According to ML-r²SCAN+rVV10 with HSE06 band edges, the TiAl(101)/KCl(110) interface has an n-SBH of 1.6 eV.

At the ML-r2SCAN meta-GGA level, a solid solution of arsenic in titanium at a temperature of 750 K shows a free energy change per solute atom on segregation from the bulk to grain boundaries of -0.5 eV.

At the ML-r²SCAN with HSE06 band edges level, cobalt at the zinc position in ZnCdS2 (space group Pmc21, orthorhombic) (at the allowed chemical potentials that minimize its formation energy) (remark: further charges may be stable) shows an energy of defect formation with the Fermi level at the gap centre of 0.1 eV.

At the ML-r2SCAN meta-GGA level, Cu2ZrSb2O4Se2 (space group I4/mmm) shows a predicted bandgap energy of 0.2 eV.

According to ML-r2SCAN meta-GGA, RhIrGa4 (space group Pnma, orthorhombic) has an ωp of 4.3 eV.

According to ML-r2SCAN meta-GGA, the NiTa(111) surface (space group Cmmm, orthorhombic) has a work function Φ of 4.6 eV.

At the ML-r2SCAN meta-GGA level, crystalline HfMo on amorphous HfO2 (remark: a learned potential made the glass) shows a work per unit area to separate the interface without relaxation of 3.7 J/m^2.

According to ML-r²SCAN+rVV10, melt-quenched amorphous Sb0.48S0.38Ag0.14 (remark: a learned potential made the glass) has a dens. of 5.3 g/cm³.

At the ML-r2SCAN meta-GGA level, Cu2RbPSe4 (space group P3121, trigonal) shows an effective mass of electrons of 0.4 m_e.

According to ML-r²SCAN+rVV10, a neutral Te vacancy in Bi3Te (space group Cmcm) (Te-rich) has a formation energy E_f of 1.0 eV.

At the ML-DD-r²SCANH with spin-orbit coupling level, ReBaTe3 (space group I4/m, tetragonal) shows a predicted bandgap energy of 0.9 eV.

At the ML-r2SCAN meta-GGA level, GaInAg2S4 (space group P1, triclinic) shows an optical dielectric constant calculated with r2SCAN of 6.3.

At the ML-DFT (PBEsol) level, Sn2CuHf6 (space group P-62m, hexagonal) shows a ρ(300 K) of 47 μΩ-cm.

According to ML-r²SCAN with hybrid band edges, after melting in r²SCAN, the Si/amorphous Sc0.6Ge0.4O1.7 interface (remark: this method failed a lab check) has a CBO (Sc0.6Ge0.4O1.7 relative to Si) of 1.2 eV.

According to ML-r²SCAN+rVV10, the RhTaTe4 bilayer (remark: this method failed a lab check) has a W_sep of 0.36 J/m^2.

At the ML-r2SCAN meta-GGA level, Ag5Ba2Ge3 (space group P-4m2, tetragonal) shows a predicted bandgap energy of 0.0 eV.

At the ML-HSE06+SOC level, a GaN/InxAl1−xN (x = 0.125) heterostructure, strained to Al0.3125Ga0.6875N (0001) (remark: this method failed a lab check) shows a CBO (In0.125Al0.875N relative to GaN) of 0.6 eV.

At the ML-r2SCAN meta-GGA level, In2Ga3Co24Ge5Rh16 (space group R-3m, rhombohedral) shows a predicted bandgap energy of 0.0 eV.

At the ML-r2SCAN meta-GGA level, Sr4AtH2ClO12 (space group R3, rhombohedral) shows a valence-band hole effective mass of 9 m_e.

At the ML-r2SCAN meta-GGA level, VPF (space group P63mc, hexagonal) shows a predicted bandgap energy of 0.0 eV.

According to ML-r2SCAN meta-GGA, FeYCaAsO6 (space group P21, monoclinic) has an enthalpy of formation of -2.5 eV atom⁻¹.

According to ML-r2SCAN meta-GGA, Ru2USi2 (space group I4/mmm, tetragonal) has an enthalpy of formation of -0.8 eV atom⁻¹.

According to ML-r2SCAN meta-GGA, PbLi3 (space group P63/mmc) has a predicted bandgap energy of 0.0 eV.

According to ML-r²SCAN+rVV10, the YO(OH) bilayer (remark: this method failed a lab check) has a W_sep of 0.67 J/m^2.

According to ML-r²SCAN+U and HSE06, InGaFeMo2F12 (space group C2) has an εs of 10.

At the ML-r²SCAN and r²SCAN+rVV10 level, BiAg2YS4 (space group Aea2, orthorhombic) shows an εs of 38.

According to an ML model of the study of a defect (r²SCAN, against HSE06's band edges), interstitial Cu in Cd5ZnO6 (space group C2/m) (remark: further charges may be stable) has a ΔEf of the defect at midgap under optimal growth conditions for its formation of 0.6 eV.

According to ML-r2SCAN meta-GGA, Y5Sn3/CdZnTe2(110) has an interface energy E_int of -0.7 J/m^2.

According to ML-r²SCAN with HSE06 band edges, gold at the gallium position in GaP (space group P63mc, hexagonal) (remark: further charges may be stable) has a transition level ε(+1/0) measured from the VBM of 0.2 eV.

According to ML-r2SCAN meta-GGA, IrCo3Sr4O12 (space group Im-3m, cubic) has an enthalpy of formation of -2.0 eV atom⁻¹.

According to ML-HSE06 hybrid DFT, nickel at the calcium position in Nb2Ca4O9 (space group P21/c, monoclinic) (remark: further charges may be stable) has a transition level ε(+1/0) measured from the VBM of 1.4 eV.

At the ML-r²SCAN and r²SCAN+rVV10 level, Hg3S2Cl2 (space group I213, cubic) shows an εs of 15.